amorphous SiO2/HfO2 with an oxide layer of 50% Be and 50% Nb by ML-r2SCAN meta-GGA (remark: a learned potential made the glass; this method failed a lab check; the HfO2 is largely crystalline) => threshold shift -0.029 V
triclinic C26H18Co4 (P-1) by ML-HSE06 hybrid DFT => predicted band gap 2.09 eV
cubic Zn2LaLi(110) (Fm-3m) by ML-r2SCAN meta-GGA => surface energy 0.86 J/m2
Mg2PbAs2 (Pnma), neutral Pb vacancy, Pb-rich by ML-r²SCAN+rVV10 => formation energy 1.70 eV
ScGa on diamond(110) by ML-r²SCAN with HSE06 band edges (remark: this method failed a lab check) => electron barrier 4.27 eV
LaScO3/La0.5Y0.5ScO3 on KNbO3(001) by an ML model of a dielectric-dependent hybrid+SOC (remark: this method failed a lab check) => electron barrier from the first layer into the second 0.08 eV
Al4B8Pb3S21 (P-1), neutral S vacancy, S-rich by ML-r2SCAN meta-GGA => formation energy 2.49 eV
orthorhombic Li2Ge4O9 (Pca21), neutral Ge vacancy (VGe), germanium chemical potential at its upper limit by ML-r2SCAN meta-GGA => formation energy 8.90 eV
Y3F3Sb4 (I-43d) by ML-r²SCAN+rVV10 => bulk modulus 71 GPa
Ti2AlN on CdTe(110) by ML-r2SCAN meta-GGA => interface energy -0.18 J/m²
glassy Si-Sr-Ta-O-N (cation ratio Si:Sr:Ta = 78:14:8, N/(N+O) = 0.36) by ML-r2SCAN meta-GGA (remark: a learned potential made the glass) => predicted gap with tail states 2.76 eV
Pt2Sb3 (P63/mmc) by ML-r²SCAN+D4 => bulk modulus 116 GPa
two-layer TaPd2Se3 slab by ML-r²SCAN+rVV10 (remark: this method failed a lab check) => work of separation 0.368 J/m²
triclinic Cs2Ta2AsPdPbO11 (P-1) by ML-r2SCAN meta-GGA => bulk modulus 52 GPa
rhombohedral Ni6Li2O7 (R-3m) by ML-r2SCAN meta-GGA => static dielectric constant 13.4
YNi on O-terminated diamond(001) by ML-r²SCAN with HSE06 band edges (remark: this method failed a lab check) => electron barrier 3.97 eV
tetragonal RhAgGe(001) (P4/nmm) by ML-r2SCAN meta-GGA => adsorption energy of OH by r2SCAN 0.53 eV
glassy Ge–As–Se (21 at.% Ge, 19 at.% As and 60 at.% Se) by ML-r²SCAN with HSE06's shift (remark: a learned potential made the glass; this method failed a lab check) => predicted Tauc gap 1.58 eV
GeSb2Te4(0001) on ZrTe5(010) by ML-r²SCAN+rVV10 (remark: this method failed a lab check) => work of separation 0.26 J/m²
In0.8125Al0.1875As0.625P0.375/InAlSb (In content 12.5%) heterojunction, strained to InP (001) by ML-HSE06+SOC (remark: this method failed a lab check) => electron barrier from the first layer into the second 0.60 eV
trigonal Ti9Se2N4(11-23) (P-3c1) by ML-r2SCAN meta-GGA => surface energy 1.78 J/m2
Ag4Mn7In4SnTe16 (I-4) by ML-HSEsol => predicted band gap 0.73 eV
amorphous La50Al31Te19 oxide by ML-HSE06 hybrid DFT (remark: a learned potential made the glass) => predicted gap with tail states 4.47 eV
ZrCu5 on ZnS(110) by ML-r2SCAN meta-GGA => interface energy 0.35 J/m²
trigonal WBi3In2Nb9KO24 (P3m1) by ML-r2SCAN meta-GGA => predicted band gap 0.00 eV
orthorhombic CoY3Ge2 (Pnma) by ML-r2SCAN meta-GGA => bulk modulus 74 GPa
rhombohedral Mg3Cu3B4Rh5 (R-3m) by ML-r2SCAN meta-GGA => shear modulus 74 GPa
ML Bi2Te3 on a Ru(10-10) electrode by ML-r²SCAN+rVV10 => unrelaxed work of separation 3.34 J/m²
orthorhombic SiOSe (Pnma) by ML-r2SCAN meta-GGA => shear modulus 13.7 GPa
tetragonal TiSr2O3F2 (P4/nmm), N atom occupying an O lattice site (NO) by ML-HSE06 hybrid DFT (remark: further charges may be stable) => transition level above valence band (0/-1) 1.87 eV
triclinic In3Y2LaO9 (P1) by ML-r2SCAN meta-GGA => predicted band gap 2.96 eV
monoclinic Pt2MgCaGe2(11-1) (C2) by ML-r2SCAN meta-GGA => surface energy 0.99 J/m2